# Learned estimates of DFT results for known or invented materials

| Compound | Space group | Theory | F_vib(1000 K) [meV/atom] |
|---|---|---|---|
| Ga7CoSO7 | P63/mmc, hexagonal | ML-r2SCAN | -239 |
| barium zinc tin telluride Ba2ZnSn3Te6 | C2/m, monoclinic | ML-r²SCAN+rVV10 | -586 |
| CsSeCN | Pnma, orthorhombic | ML-r²SCAN+rVV10 | -392 |
| TaSi4Sb6OsRh5 | I-4, tetragonal | ML-r2SCAN | -360 |
| SrMnSeO6 | P312, trigonal | ML-r²SCAN+U | -177 |
| PdGe2O6 | Pmna, orthorhombic | ML-r2SCAN | -147 |
| ordered Ta0.5Nb0.5Si2 | P6222, hexagonal | ML-r2SCAN | -266 |
| Zn3Ga2CuSe2O13 | P-1, triclinic | ML-r2SCAN | -196 |
| yttrium oxide YO2 | P63/mmc, hexagonal | ML-r2SCAN | -228 |
| Cr3BiP3Pt3O24 | C2/c, monoclinic | ML-r2SCAN | -175 |
| Ba3Sr9Te6S4O2 | C2221 | ML-r²SCAN+rVV10 | -468 |
| strontium gadolinium scandium oxide SrGd2Sc2O7 | P42/mnm, tetragonal | ML-r2SCAN | -256 |
| cadmium zinc aluminum selenide Cd3Zn7Al4Se15 | P1, triclinic | ML-r²SCAN+rVV10 | -418 |
| magnesium gallium selenide Mg3Ga2Se6 | R3, rhombohedral | ML-r²SCAN+rVV10 | -400 |
| Zn2TaN3 | C2/c | ML-r2SCAN | -233 |
| strontium manganese titanium oxide SrMnTi2O6 | C2/c, monoclinic | ML-r²SCAN+U | -230 |
| Sr-Ir-Ga compound SrIr2Ga3 | Cmcm, orthorhombic | ML-r2SCAN | -439 |
| NbOCl2 | C2, monoclinic | ML-r²SCAN+rVV10 | -311 |
| potassium platinum fluoride K2PtF6 | R-3, rhombohedral | ML-r2SCAN | -330 |
| FeSb2SeS3 | I-4m2, tetragonal | ML-r2SCAN | -421 |
| palladium chromium oxide PdCr2O8 | C2/m, monoclinic | ML-r²SCAN+rVV10 | -189 |
| CoMnTeO6 | P42nm, tetragonal | ML-r²SCAN+U | -170 |
| radium strontium ruthenium oxide Ra2SrRuO6 | I4/m, tetragonal | ML-r2SCAN | -328 |
| Dy6CuSn2AuS14 | P63 | ML-r2SCAN | -390 |
| Be4TeO7 | F-43m | ML-r2SCAN | -76 |
| Si2TeSe3 | P42nm | ML-r²SCAN+rVV10 | -401 |
| aluminum chromium molybdenum oxide AlCrMoO6 | P42nm, tetragonal | ML-r²SCAN+U | -148 |
| Ca(BF4)2 | P-4m2, tetragonal | ML-r2SCAN | -213 |
| LaAsO3 | P21/c, monoclinic | ML-r2SCAN | -264 |
| AsNbS4 | Pbcn, orthorhombic | ML-r2SCAN | -335 |
| barium copper arsenide BaCu2As2 | I4/mmm, tetragonal | ML-r2SCAN | -481 |
| barium zinc vanadium oxide BaZn2V2O8 | I41/acd, tetragonal | ML-r2SCAN | -231 |